# Machine-learning estimates for possibly hypothetical materials

Task: estimate the ML-r2SCAN result for orthorhombic AuBeIr (Pnma).
Answer: Young modulus 164 GPa

Task: estimate the ML-r2SCAN result for tetragonal Cl5MgTl3 (I4/mcm).
Answer: Young modulus 21.4 GPa

Q: What does ML-r2SCAN give for ZrAl2 (P63/mmc)?
A: The Young modulus is 234 GPa.

Task: estimate the ML-r2SCAN result for cubic AlRh2W (Fm-3m).
Answer: Young modulus 182 GPa